Surrogate-model predictions

Interstitial nickel beside a Ca_C substitution in 4H-SiC was studied in ML-HSE06, where its binding energy of the -1 complex equals 1.38 eV.